Machine-learning estimates, not calculations

compound; theory; remark; separation work [J/m2]
TaC(100)/HfSe3(101) stack; ML-r2SCAN+rVV10; this method failed a lab check: work of separation; 0.96
SrRuO3(100)/VRh3(100) stack; ML-r2SCAN+rVV10; -; 3.36
Zr5Te4(110)/LaNbO4(010) stack; ML-r2SCAN+rVV10; this method failed a lab check: work of separation; 0.86
P4/nmm PrSF(001) on Aem2 Bi2TeO5(100); ML-r2SCAN+rVV10; -; 0.57
NiAs(10-11)/PdGe(011) stack; ML-r2SCAN+rVV10; -; 2.02
Nb5Se4(100)/MgSiN2(010) stack; ML-r2SCAN+rVV10; this method failed a lab check: work of separation; 0.36
MnPt(110)/ZrAl3(101) stack; ML-r2SCAN+rVV10; -; 3.6
I4/mcm Hf2Ge(101) on Pnma HfSi(210); ML-r2SCAN+rVV10; -; 3.05
PrHg(110)/Rb2Se3(010) stack; ML-r2SCAN+rVV10; this method failed a lab check: work of separation; 1.32
Pm-3m ScRh3(111) on P42/mnm CoF2(110); ML-r2SCAN+rVV10; this method failed a lab check: work of separation; 1.26
orthorhombic perovskite BaTiO3(010)/Bi2TeO5(100) stack; ML-r2SCAN+rVV10; -; 0.84
Ir(100)/SrTiO3(110) stack; ML-r2SCAN+rVV10; this method failed a lab check: work of separation; 1.66